ML estimates.

| formula | symmetry | method | imaginary relative permittivity (2nk) at 633 nm |
|---|---|---|---|
| Zn5PtSc | P4/mmm | ML-r2SCAN meta-GGA | 16.3 |
| GaZr2Si | Amm2 | ML-r2SCAN meta-GGA | 18.2 |
| Au4PdIn3Zn3La3 | P4/mmm | ML-r2SCAN meta-GGA | 15.3 |
| Pt2AgInSc | P-4m2 | ML-r2SCAN+rVV10 | 15.0 |
| Mg6Y4La2Sr3As3S12 | I4/mmm | ML-r2SCAN meta-GGA | 0.8 |
| ZrGe9 | P-1 | ML-r2SCAN meta-GGA | 25.6 |
| Pt8AgSr3 | R3m | ML-r2SCAN meta-GGA | 19.8 |
| OsCaSi3 | R-3m | ML-r2SCAN meta-GGA | 15.1 |